# A fitted model's guesses for real and hypothetical materials (not first-principles results)

The (1 0 5) surface plane of tetragonal Mg3Au4 [I4/mmm, No. 139] was studied in ML-r²SCAN, where its surface energy equals 1.0 J/m².
Within ML-DD-RSH-CAM, antisite Ni on the O sublattice in cubic Mg6NiO8 [Fm-3m, No. 225] (remark: further charges may be stable) is found to have a transition level above valence band (+1/0) of 3.7 eV.